{"formula": "Pd6In2B", "sg": "P4/mmm, No. 123", "xc": "ML-r2SCAN", "magnetic moment [μB per atom]": 0.000}